Values estimated by a neural network for known or invented materials (not simulated directly).

Calculations on the (001) surface of Y4Ga3SnTe6 (P4/nmm) with ML-r2SCAN meta-GGA yield a specific surface energy of 0.20 J m⁻².

With ML-r2SCAN meta-GGA, we obtain for the (120) face of BBe₂BiCu₂Hg₂Se₈ (P4̄) a specific surface energy of 0.30 J m⁻².

With ML-r2SCAN meta-GGA, we obtain for the (101̄0) face of CSiY₂ (P6₃/mmc) a specific surface energy of 0.92 J m⁻².

Calculations on the (111) surface of La8Cu7CrO24 (Pm-3m) with ML-r2SCAN meta-GGA yield a specific surface energy of 1.20 J m⁻².

With ML-r2SCAN meta-GGA, we obtain for the (100) face of MgSi₂Sr₂ (P4/mbm) a specific surface energy of 0.79 J m⁻².

Calculations on the (101) face of BiNbSi₄Ta₃Ti₅ (Pm) with ML-r²SCAN+rVV10 yield a specific surface energy of 2.23 J m⁻².

With ML-r²SCAN+rVV10, we obtain for the (110) surface of Mg5TeSe3S (P4122) a specific surface energy of 0.53 J m⁻².

With ML-r2SCAN meta-GGA, we obtain for the (203) surface of Ti2ZnCu (P4/mmm) a specific surface energy of 1.97 J m⁻².

With ML-r2SCAN meta-GGA, we obtain for the (101) surface of RbTb2Ti2TaO10 (P4mm) a specific surface energy of 0.97 J m⁻².

With ML-r2SCAN meta-GGA, we obtain for the (100) surface of Mn6ZrO8 (Fm-3m) a specific surface energy of 0.78 J m⁻².

Calculations on the (111) face of GeN₈Si₇ (P4̄m2) with ML-r2SCAN meta-GGA yield a specific surface energy of 2.36 J m⁻².

Calculations on the (011) face of F₃FrZn (Pnma) with ML-r²SCAN+rVV10 yield a specific surface energy of 0.50 J m⁻².

Calculations on the (10-10) surface of Li4ZnSi (P6/mmm) with ML-r2SCAN meta-GGA yield a specific surface energy of 0.59 J m⁻².

Calculations on the (101̄1) face of SSc₂Se (P6₃/mmc) with ML-r2SCAN meta-GGA yield a specific surface energy of 1.02 J m⁻².

With ML-r2SCAN meta-GGA, we obtain for the (001) face of AgAu₃Ba₄Ca₄Ga (Pmmm) a specific surface energy of 0.38 J m⁻².

Calculations on the (011) face of LiO₅SiTa (P2₁/c) with ML-r2SCAN meta-GGA yield a specific surface energy of 1.16 J m⁻².

With ML-r2SCAN meta-GGA, we obtain for the (010) face of CaK₂MnSn₄Te₈ (Amm2) a specific surface energy of 0.25 J m⁻².

With ML-DFT (PBEsol), we obtain for the (001) face of Ga₃La₃Th₄ (P1̄) a specific surface energy of 1.00 J m⁻².

Calculations on the (110) surface of KMg2PTe (C2/m) with ML-r²SCAN+rVV10 yield a specific surface energy of 0.51 J m⁻².

With ML-r2SCAN meta-GGA, we obtain for the (110) face of CaGe₂Te₅ (P1̄) a specific surface energy of 0.19 J m⁻².

Calculations on the (101̄) face of O₄Rb₂W (C2/m) with ML-r²SCAN+U yield a specific surface energy of 0.22 J m⁻².

Calculations on the (101) surface of KAlIn2GaCuS5 (I-4) with ML-r2SCAN meta-GGA yield a specific surface energy of 0.31 J m⁻².

With ML-r2SCAN meta-GGA, we obtain for the (010) face of CaF₆Sr₂ (Pbcn) a specific surface energy of 0.62 J m⁻².

Calculations on the (101) face of Mg₂O₆RuV (C2/m) with ML-r2SCAN meta-GGA yield a specific surface energy of 1.18 J m⁻².